Estimated by a model fitted to DFT

Within ML-predicted HSE06, the Lu_C-H_i pair in C in Fd-3m (remark: shallow levels aren't counted) is found to have a +2/+1 thermodynamic level (from VBM) of 0.44 eV.
Within ML-predicted HSE06, the La-on-C substitution in the first coordination shell of a single C vacancy in 4H-SiC (remark: shallow levels aren't counted) is found to have a location of ε(+2/+1) above the valence band edge of 1.05 eV.
Within ML-predicted HSE06, substitutional S on the O site with a single Li atom replacing Si as its nearest neighbour in sinoite (Si2N2O) (remark: shallow levels aren't counted) is found to have a (+2/+1) level measured from the valence band maximum of 1.34 eV.
The Co_i defect with the N_O substitutional defect as its nearest neighbour in tetragonal SrTiO3 was studied in ML-HSE06 (remark: shallow levels aren't counted), where its +8/+7 thermodynamic level (from VBM) equals 0.81 eV.
Within ML-predicted HSE06, a complex of the O interstitial and Sc occupying one W site at nearest-neighbour separation in bulk 2H-WSe2 (remark: shallow levels aren't counted) is found to have a thermodynamic +1/0 level above the valence band of 0.18 eV.
A nearest-neighbor pair of interstitial nickel and substitutional carbon on the gallium sublattice in wurtzite GaN was studied in estimated HSE06 (remark: shallow levels aren't counted), where its transition level above valence band (+1/0) equals 3.05 eV.
A pair made of an Al dopant on a Zn site and the vanadium interstitial in zinc blende ZnTe was studied in surrogate HSE06 (remark: shallow levels aren't counted), where its transition level above valence band (+1/0) equals 1.76 eV.
Within estimated HSE06, the nearest-neighbour configuration of a single Sb atom replacing In and the In_i defect in bixbyite In2O3 (remark: shallow levels aren't counted) is found to have a transition level above valence band (+5/+3) of 1.77 eV.
An In_La substitution next to substitutional tungsten on the lanthanum sublattice in hexagonal La2O3 was studied in ML-predicted HSE06 (remark: shallow levels aren't counted), where its energy of the -2/-3 transition above the valence band top equals 4.64 eV.
A single Cu interstitial with P on the O sublattice as its nearest neighbour in bixbyite Y2O3 was studied in ML-estimated HSE06 (remark: shallow levels aren't counted), where its transition level above valence band (+7/+6) equals 0.69 eV.
A nearest-neighbor pair of N replacing an O atom and Ga at an O site in α-Al2O3 was studied in ML-HSE06 (remark: shallow levels aren't counted), where its location of ε(-2/-3) above the valence band edge equals 6.89 eV.
Sn at a site normally held by Al and one Ni atom in an interstitial position on neighbouring sites in wurtzite AlN in P63mc was studied in surrogate HSE06 (remark: shallow levels aren't counted), where its E(+1/-1) − E_VBM equals 4.29 eV.
Within ML-predicted HSE06, Si at a site normally held by O in the first coordination shell of the P_Ga substitutional defect in InGaZnO4 in P2/m (an ordered alloy) (remark: shallow levels aren't counted) is found to have a location of ε(+8/+6) above the valence band edge of 0.65 eV.
Ba on In's site next to interstitial Cu in zinc-blende InP in F-43m was studied in estimated HSE06 (remark: shallow levels aren't counted), where its E(+1/0) − E_VBM equals 0.08 eV.
Zr on the Hf sublattice as a nearest neighbour of a single Nb atom replacing Hf in baddeleyite-type HfO2 was studied in estimated HSE06 (remark: shallow levels aren't counted), where its 0/-1 thermodynamic level (from VBM) equals 4.5 eV.
Within surrogate HSE06, substitutional C on the Si sublattice beside a C_N substitution in beta-Si3N4 in P63/m (remark: shallow levels aren't counted) is found to have a +1/0 ionization level above the VBM of 1.88 eV.
Within estimated HSE06, a nearest-neighbor pair of Mn in place of one B atom and Ag on the B site in hexagonal BN (remark: shallow levels aren't counted) is found to have a thermodynamic -2/-3 level above the valence band of 5 eV.
The nearest-neighbour configuration of a single B atom replacing Zr and Sb occupying one Hf site in Hf0.5Zr0.5O2 in hafnia's polar orthorhombic form, with Hf and Zr in alternate (001) planes was studied in ML-HSE06 (remark: shallow levels aren't counted), where its transition level above valence band (-2/-4) equals 5.43 eV.
The Li_i-Si_i complex in diamond cubic Si was studied in surrogate HSE06 (remark: shallow levels aren't counted), where its thermodynamic 0/-1 level above the valence band equals 0.88 eV.
Ga on La's site next to Re on Al's site in rhombohedral LaAlO3 was studied in estimated HSE06 (remark: shallow levels aren't counted), where its energy of the +4/+3 transition above the valence band top equals 2.01 eV.
Within estimated HSE06, Cu on Si's site next to P on Si's site in hafnon (HfSiO4) (remark: shallow levels aren't counted) is found to have a transition level above valence band (0/-1) of 2 eV.
Within ML-estimated HSE06, a Mg_Ge substitution beside substitutional Al on the Ge sublattice in rutile GeO2 in P42/mnm (remark: shallow levels aren't counted) is found to have a thermodynamic -2/-3 level above the valence band of 1.84 eV.
One P atom in place of a host O atom next to the Al-on-Ti substitution in rutile TiO2 was studied in ML-predicted HSE06 (remark: shallow levels aren't counted), where its +6/+4 level, VBM-referenced equals 1.37 eV.
Within ML-predicted HSE06, a single Zr atom replacing Zn with one C atom in an interstitial position as its nearest neighbour in wurtzite ZnO in P63mc (remark: shallow levels aren't counted) is found to have a (+2/+1) level measured from the valence band maximum of 2.33 eV.